* Hf4SiS8 [R-3m]: ML-r2SCAN meta-GGA energy of cohesion 5.67 eV per atom
* orthorhombic TiZn4 intermetallic [Imma, no. 74]: ML-r2SCAN meta-GGA energy of cohesion 2.26 eV per atom
* monoclinic Al5P3S3 [Cm, no. 8]: ML-r2SCAN+rVV10 energy of cohesion 4.42 eV per atom
* W3Co2Cu [P4132]: ML-r2SCAN meta-GGA energy of cohesion 6.06 eV per atom
* triclinic C7H3Cl2NO [P-1, no. 2]: ML-r2SCAN+rVV10 energy of cohesion 5.22 eV per atom
* tetragonal calcium lanthanum nitride CaLa3N6 [P4/nmm, no. 129]: ML-r2SCAN meta-GGA energy of cohesion 5.34 eV per atom
* orthorhombic lanthanum bismuth platinum selenide La2BiPt15Se9 [Pbcn, no. 60]: ML-r2SCAN meta-GGA energy of cohesion 4.97 eV per atom
* orthorhombic NiPdSn intermetallic [Pnma, no. 62]: ML-r2SCAN meta-GGA energy of cohesion 4.33 eV per atom
* tetragonal hafnium niobium nitride HfNbN2 [P4/mmm, no. 123]: ML-r2SCAN meta-GGA energy of cohesion 7.17 eV per atom
* trigonal radium thulium americium oxide Ra3Tm2AmO9 [P-3m1, no. 164]: ML-r2SCAN meta-GGA energy of cohesion 5.92 eV per atom
* ScIr4Ni [F-43m]: ML-r2SCAN meta-GGA energy of cohesion 6.52 eV per atom
* La2Sc2ZnFe [P3m1]: ML-r2SCAN+rVV10 energy of cohesion 3.98 eV per atom
* trigonal lithium silver tin bromide LiAgSnBr6 [P-31c, no. 163]: ML-r2SCAN meta-GGA energy of cohesion 2.66 eV per atom
* tetragonal mercury telluride HgTe3 [P4/mmm, no. 123]: ML-r2SCAN+rVV10 energy of cohesion 2.08 eV per atom
* orthorhombic Au14MgAl intermetallic [Amm2, no. 38]: ML-r2SCAN meta-GGA energy of cohesion 3.45 eV per atom
* tetragonal KNaMgGeSe4 [P-42c, no. 112]: ML-r2SCAN+rVV10 energy of cohesion 3.42 eV per atom